# Predictions of a model fitted to DFT for real and hypothetical materials (not simulated directly)

With ML-HSE06+SOC, we obtain for In0.625Al0.375P/Si0.25Ge0.75 on Si(001) (remark: this method failed a lab check) a valence band offset Ev(In₀.₆₂₅Al₀.₃₇₅P) − Ev(Si₀.₂₅Ge₀.₇₅) of -0.89 eV.
Calculations on the Zn₀.₅Mg₀.₅S₀.₅Se₀.₅/Zn₀.₆₈₇₅Cd₀.₃₁₂₅S₀.₃₇₅Se₀.₆₂₅ heterojunction grown on GaAs(001) with ML-HSE06+SOC (remark: this method failed a lab check) yield a valence band offset Ev(Zn₀.₅Mg₀.₅S₀.₅Se₀.₅) − Ev(Zn₀.₆₈₇₅Cd₀.₃₁₂₅S₀.₃₇₅Se₀.₆₂₅) of -0.53 eV.
Calculations on In0.6875Ga0.3125As/In0.5Al0.375Ga0.125As on InP(001) with ML-HSE06+SOC (remark: this method failed a lab check) yield a valence band offset Ev(In₀.₆₈₇₅Ga₀.₃₁₂₅As) − Ev(In₀.₅Al₀.₃₇₅Ga₀.₁₂₅As) of 0.25 eV.
Calculations on GaSb/In0.4375Ga0.5625As0.5Sb0.5 on GaSb(001) with ML-HSE06+SOC (remark: this method failed a lab check) yield a valence band offset Ev(GaSb) − Ev(In₀.₄₃₇₅Ga₀.₅₆₂₅As₀.₅Sb₀.₅) of 0.21 eV.